Surrogate-model predictions

{"compound": "wurtzite aluminum nitride", "system": "Re–Sn defect pair (ReAl–SnAl)", "method": "surrogate HSE", "remark": "shallow levels aren't counted", "(+2/+1) level's depth below the conduction band minimum [eV]": 2.84}
{"compound": "theta-alumina", "system": "F–S defect pair (FO–SO)", "method": "ML-estimated HSE", "remark": "shallow levels aren't counted", "(+3/+1) level's depth below the conduction band minimum [eV]": 5.8}